Properties predicted by machine learning (not first-principles results)

Compound	Space group	System	Functional	Remark	Result
FeSeF7	C2	(100) surface, from the bulk band edges	ML-r2SCAN	-	E<sub>vac</sub> − E<sub>VBM</sub> 9.43 eV
Ba<sub>3</sub>Ca<sub>2</sub>O<sub>8</sub>	P6<sub>3</sub>, No. 173	-	ML-r²SCAN+U and HSE06	-	ε<sub>s</sub> 13.8
Cu<sub>3</sub>SiO<sub>5</sub>	Pc, No. 7	-	ML-HSE06	-	electronic dielectric constant 3.90
Pnma CsPbBr<sub>3</sub>(010) covered by Fm-3m VN(100)	-	-	ML-r²SCAN+rVV10 with HSE06 band edges	this method failed a lab check	electron Schottky barrier 0.08 eV
(110) Ru<sub>3</sub>Sc<sub>2</sub>Si<sub>4</sub> surface	C2/c, No. 15	-	ML-r2SCAN	-	work function φ 4.27 eV
CdAlAsSe	R3m	As vacancy	ML-r²SCAN+rVV10 with HSE06 band edges	further charges may be stable	ε(0/-) − E<sub>v</sub> 1.41 eV
C<sub>10</sub>H<sub>8</sub>N<sub>2</sub>O<sub>2</sub>	C2/c, No. 15	-	ML-r²SCAN+D4	-	bulk modulus B<sub>0</sub> 15.2 GPa
amorphous Ni65Zr27Si8	-	-	ML-r2SCAN	a learned potential made the glass; the modulus is about 15% above a fully relaxed glass's	E 117 GPa
Sn<sub>6</sub>Mn<sub>6</sub>Dy	P6/mmm, No. 191	-	ML-r2SCAN	-	Drude plasma energy ħΩ_p 3.22 eV
Cu<sub>2</sub>AuYb	Cmcm, No. 63	-	ML-r2SCAN	-	shear modulus of elasticity 31.2 GPa
AlZn<sub>3</sub>Nb<sub>4</sub>	Pmmm, No. 47	-	ML-r2SCAN	-	E<sub>f</sub> -0.17 eV per atom
amorphous Si–B–Al–O–N (25.6 at.% Si, 14.5 at.% B, 2.6 at.% Al, 18.9 at.% O and 38.5 at.% N)	-	-	ML-r2SCAN	a learned potential made the glass	dielectric constant κ (static) 6.44
(110) Hf<sub>2</sub>Y<sub>2</sub>TeO<sub>10</sub> surface	Cm, No. 8	-	ML-r2SCAN	-	E<sub>vac</sub> − E<sub>VBM</sub> 6.44 eV
amorphous GeSbTe (atomic ratio Ge:Sb:Te = 28:10:62)	-	-	ML-HSE06	a learned potential made the glass	estimated bandgap energy with band tails omitted 1.20 eV
Ta6Mo5Os	Immm	-	ML-r²SCAN+rVV10	-	shear modulus of elasticity 109 GPa
amorphous Nb–Ti–Ta–O (14.4 at.% Nb, 10.2 at.% Ti, 5.4 at.% Ta and 70 at.% O)	-	-	ML-r²SCAN+rVV10	a learned potential made the glass	mass density 4.85 g cm⁻³